Output of a DFT surrogate for known or invented materials (not first-principles results).

ML-r2SCAN+rVV10 gives cubic perovskite SrMnO₃(111) deposited on cubic La₂Hf₂O₇(110) a closest atomic contact across the interface of 1.93 angstrom.
ML-r2SCAN+rVV10 gives B2 TbZn(110) deposited on α-ZnAl₂S₄(100) a closest atomic contact across the interface of 2.48 angstrom.
ML-r2SCAN+rVV10 gives high-temperature BaGeO₃(001) deposited on hexagonal ZnO(112̄0) a closest atomic contact across the interface of 1.99 angstrom.
ML-r2SCAN+rVV10 gives cubic ZrRu(110) deposited on CsCl-type HoRh(110) a closest atomic contact across the interface of 2.64 angstrom.
ML-r2SCAN+rVV10 gives Cmcm HfGe2(021) on P4/nmm LaCuOSe(100) a closest atomic contact across the interface of 2.03 angstrom.
ML-r2SCAN+rVV10 gives Fm-3m TaC(100) on F-43m AlAs(100) a closest atomic contact across the interface of 2.01 angstrom.
ML-r2SCAN+rVV10 gives Fm-3m Cu(100) on Pm-3m UO3(100), fit 3 a closest atomic contact across the interface of 1.99 angstrom.
ML-r2SCAN+rVV10 predicts that orthorhombic SrV₂O₆(100) deposited on hexagonal SrAgP(0001) has a closest atomic contact across the interface of 2.36 angstrom.
ML-r2SCAN+rVV10 predicts that P4/mmm MnGa(110) on P-4m2 InGaP2(112) [zincblende (110)], fit 3 has a closest atomic contact across the interface of 2.36 angstrom.
ML-r2SCAN+rVV10 gives cubic BeS(110) deposited on chalcopyrite-type CuPN₂(101) a closest atomic contact across the interface of 1.63 angstrom.
ML-r2SCAN+rVV10 predicts that cubic GeTe(111) deposited on face-centered cubic Au(110), coincidence cell 3 has a closest atomic contact across the interface of 2.60 angstrom.
ML-r2SCAN+rVV10 predicts that P63/mmc VP(10-10) on Pnma Zn2Ge(001) has a closest atomic contact across the interface of 2.34 angstrom.
ML-r2SCAN+rVV10 predicts that Pm-3m TbMg(100) on Fd-3m Ge(100) has a closest atomic contact across the interface of 2.77 angstrom.
ML-r2SCAN+rVV10 predicts that cubic Nb₃Ge(100) deposited on cubic CaO(100), coincidence cell 2 has a closest atomic contact across the interface of 2.13 angstrom.
ML-r2SCAN+rVV10 predicts that cubic NiAl(110) deposited on orthorhombic Si₂N₂O(010), coincidence cell 4 has a closest atomic contact across the interface of 1.86 angstrom.
ML-r2SCAN+rVV10 predicts that tetragonal Ni₃P(100) deposited on rhombohedral NaYS₂(101̄4) has a closest atomic contact across the interface of 2.23 angstrom.
ML-r2SCAN+rVV10 predicts that cubic Si(110) deposited on orthorhombic Ca₂Ge(100) has a closest atomic contact across the interface of 2.47 angstrom.
ML-r2SCAN+rVV10 gives P63/mmc Ti3SiC2(0001) on Fm-3m NdTe(100) a closest atomic contact across the interface of 2.78 angstrom.
ML-r2SCAN+rVV10 gives P42/mnm RuO2(101) on Fm-3m ScB12(111) a closest atomic contact across the interface of 1.40 angstrom.
ML-r2SCAN+rVV10 gives trigonal SnS₂(0001) deposited on tetragonal LaCuOS(101) a closest atomic contact across the interface of 2.62 angstrom.
ML-r2SCAN+rVV10 predicts that cubic Laves phase LuIr₂(100) deposited on CrB-type NiB(010) has a closest atomic contact across the interface of 2.20 angstrom.
ML-r2SCAN+rVV10 gives I4/mcm CoSn2(110) on I41/amd Mg2NF(001) a closest atomic contact across the interface of 2.15 angstrom.
ML-r2SCAN+rVV10 gives SiO₂(101) [P4₁2₁2] deposited on CrSi2-type NbGe₂(0001) a closest atomic contact across the interface of 1.94 angstrom.
ML-r2SCAN+rVV10 predicts that P-3m1 Nd2O2Se(01-11) on Fm-3m MgO(100) has a closest atomic contact across the interface of 2.15 angstrom.
ML-r2SCAN+rVV10 gives P-AuBr(001) deposited on tetragonal InGaSb₂(100) [zincblende (110)] a closest atomic contact across the interface of 3.50 angstrom.
ML-r2SCAN+rVV10 predicts that orthorhombic P(010) deposited on tetragonal SrWO₄(001) has a closest atomic contact across the interface of 3.02 angstrom.
ML-r2SCAN+rVV10 gives hexagonal Zr₃Al₃C₅(0001) deposited on orthorhombic CaAg(111), coincidence cell 3 a closest atomic contact across the interface of 2.61 angstrom.
ML-r2SCAN+rVV10 gives P63/mmc Hf(10-11) on F-43m BP(110) a closest atomic contact across the interface of 2.34 angstrom.
ML-r2SCAN+rVV10 predicts that cubic CoAl(110) deposited on full-Heusler Co₂MnAl(110) has a closest atomic contact across the interface of 2.37 angstrom.
ML-r2SCAN+rVV10 gives Im-3m Li(110) on P21/c LaTaO4(100), fit 3 a closest atomic contact across the interface of 1.87 angstrom.
ML-r2SCAN+rVV10 gives cubic TiRu(111) deposited on NaCoO₂(0001) [R3̄m] a closest atomic contact across the interface of 2.31 angstrom.
ML-r2SCAN+rVV10 gives H-phase Ti₂AlN(0001) deposited on trigonal TiS₂(0001) a closest atomic contact across the interface of 2.33 angstrom.